Machine-learning estimates, not calculations

Nb$_2$GaC(0001) [P6$_3$/mmc]/ZrAl$_3$(101) [I4/mmm] interface by surrogate r²SCAN+rVV10 → work of separation W$_{sep}$ 3.85 J m-2
CoSi$_2$(111) [Fm-3m]/TaO$_2$(100) [P4$_2$/mnm] interface by surrogate r²SCAN+rVV10 → work of separation W$_{sep}$ 1.32 J m-2
BN(110) [F-43m]/Sb$_2$S$_3$(100) [Pnma] interface by surrogate r²SCAN+rVV10 → work of separation W$_{sep}$ 0.45 J m-2
Tb(10-10) [P6$_3$/mmc]/PdGa(100) [P2$_1$3] interface by surrogate r²SCAN+rVV10 → work of separation W$_{sep}$ 2.88 J m-2
NbAu$_2$(10-10) [P6/mmm]/BiOCl(001) [P4/nmm] interface by surrogate r²SCAN+rVV10 (remark: this method failed a lab check: work of separation) → work of separation W$_{sep}$ 1.46 J m-2
SiGe(110) [F-43m]/LaFeO$_3$(100) [Pnma] interface by surrogate r²SCAN+rVV10 → work of separation W$_{sep}$ 2.06 J m-2
LaMg$_3$(111) [Fm-3m]/LuS(100) [Fm-3m] interface by surrogate r²SCAN+rVV10 → work of separation W$_{sep}$ 1.25 J m-2
ErMg(111) [Pm-3m]/In(101) [I4/mmm] interface by surrogate r²SCAN+rVV10 → work of separation W$_{sep}$ 2.37 J m-2
BaMg$_2$P$_2$(0001) [P-3m1]/AlP(111)A [F-43m] interface by surrogate r²SCAN+rVV10 → work of separation W$_{sep}$ 1.33 J m-2
R-3m PtTe(0001) on R-3m YOF(0001) by surrogate r²SCAN+rVV10 (remark: this method failed a lab check: work of separation) → work of separation W$_{sep}$ 0.37 J m-2
YPt$_3$(111) [Pm-3m]/NdPdBi(100) [F-43m] interface by surrogate r²SCAN+rVV10 (remark: this method failed a lab check: work of separation) → work of separation W$_{sep}$ 2.4 J m-2
Pm-3m SrMg(100) on Fm-3m RbH(110) by surrogate r²SCAN+rVV10 (remark: this method failed a lab check: work of separation) → work of separation W$_{sep}$ 0.71 J m-2
YZn(100) [Pm-3m]/W$_2$B(001) [I4/mcm] interface by surrogate r²SCAN+rVV10 → work of separation W$_{sep}$ 3.86 J m-2
Pt$_2$B(0001) [P6$_3$/mmc]/CrO$_2$(101) [P4$_2$/mnm] interface by surrogate r²SCAN+rVV10 → work of separation W$_{sep}$ 2.03 J m-2
LuNiSb(110) [F-43m]/RbSmO$_2$(10-14) [R-3m] interface by surrogate r²SCAN+rVV10 → work of separation W$_{sep}$ 1.04 J m-2
LaAsTe(001) [Pnma]/AgLaOS(001) [P4/nmm] interface by surrogate r²SCAN+rVV10 → work of separation W$_{sep}$ 1.57 J m-2
C2/m NbTe2(20-1) on Cmcm ZrSi(001) by surrogate r²SCAN+rVV10 → work of separation W$_{sep}$ 1.13 J m-2
interface between Y(0001) and rhombohedral trifluoride-structured AlF$_3$(01−12) by surrogate r²SCAN+rVV10 (remark: this method failed a lab check: a work of adhesion's change between two substrates) → work of separation W$_{sep}$ 1.21 J m-2
ZrO$_2$(111) [Fm-3m]/LaAlO$_3$(0001) [R-3c] interface by surrogate r²SCAN+rVV10 → work of separation W$_{sep}$ 1.01 J m-2
interface between Pt$_3$Sn(111) and Ca-terminated orthorhombic perovskite-structured CaTiO$_3$(010) by surrogate r²SCAN+rVV10 (remark: this method failed a lab check: a work of adhesion's change between two substrates) → work of separation W$_{sep}$ 1.05 J m-2
Ti$_3$InN(110) [Pm-3m]/Ge$_4$As$_2$Te$_7$(0001) [R-3m] interface by surrogate r²SCAN+rVV10 (remark: this method failed a lab check: work of separation) → work of separation W$_{sep}$ 2.5 J m-2
Fm-3m Ni(110) on Pm-3m Ti3InN(100) by surrogate r²SCAN+rVV10 → work of separation W$_{sep}$ 4.19 J m-2
CoSn(20-21) [P6/mmm]/Pd$_7$Se$_2$(100) [P2$_1$/c] interface by surrogate r²SCAN+rVV10 → work of separation W$_{sep}$ 2.69 J m-2
interface between Nb(110) and aluminium diboride-structured ScB$_2$(10−11) by surrogate r²SCAN+rVV10 (remark: this method has passed no lab check, and failed one on pairs that react) → work of separation W$_{sep}$ 3.46 J m-2
Pd(110) [Fm-3m]/LaScO$_3$(100) [Pnma] interface by surrogate r²SCAN+rVV10 (remark: this method failed a lab check: work of separation) → work of separation W$_{sep}$ 1.6 J m-2
V(110) [Im-3m]/ScGe$_2$(010) [Cmcm] interface by surrogate r²SCAN+rVV10 → work of separation W$_{sep}$ 4.35 J m-2
Ru$_7$B$_3$(10-10) [P6$_3$mc]/In$_6$S$_7$(001) [P2$_1$/m] interface by surrogate r²SCAN+rVV10 (remark: this method failed a lab check: work of separation) → work of separation W$_{sep}$ 2.11 J m-2
Cu$_3$Al(001) [Pmmn]/Re(10-10) [P6$_3$/mmc] interface by surrogate r²SCAN+rVV10 → work of separation W$_{sep}$ 3.73 J m-2
Pd$_{16}$S$_7$(110) [I-43m]/TiSi(110) [Pnma] interface by surrogate r²SCAN+rVV10 → work of separation W$_{sep}$ 3.33 J m-2
interface between Ga(010) and ζ-Fe2N-structured W$_2$C(101) by surrogate r²SCAN+rVV10 (remark: this method has passed no lab check, and failed one on pairs that react) → work of separation W$_{sep}$ 3.07 J m-2
NaRhO$_2$(0001) [R-3m]/La$_4$Ti$_3$O$_{12}$(01-12) [R-3] interface by surrogate r²SCAN+rVV10 → work of separation W$_{sep}$ 1.15 J m-2
ThRh$_3$(111) [Pm-3m]/Ta$_2$Si(211) [I4/mcm] interface by surrogate r²SCAN+rVV10 → work of separation W$_{sep}$ 4.29 J m-2